| Compound | Space group | Theory | Remark | Result |
|---|---|---|---|---|
| P3121 Te(10-10) on Pna21 BiInO3(010) | - | ML-r²SCAN+rVV10 | - | shortest distance across 2.20 Å |
| rhombohedral Na4Pu3AsS8 | R-3m, rhombohedral | ML-DFT-r2SCAN | - | hole mass (in the ab plane) 12.9 m_e |
| La2Zn4Ni4Sn | P-6c2 | ML-DFT-r2SCAN | - | reflectance (550 nm) 57.8 % |
| LaB6/InGaAs2(001) contact | - | ML-r²SCAN with HSE06 band edges | this method failed a lab check | hole barrier 0.72 eV |